Machine-learning estimates for real and hypothetical materials (not calculations)

Nb_Hf in Hf3GeO8 [P-43m, no. 215] was studied in ML-HSE06 (remark: further charges may be stable), where its (-/0) acceptor level above the valence band equals 4.78 eV.
Within ML-r2SCAN with HSE06 band edges, Co on Mg's site in Cu2MgGeSe4 [I-4] (remark: further charges may be stable) is found to have a (-/0) acceptor level above the valence band of 1.32 eV.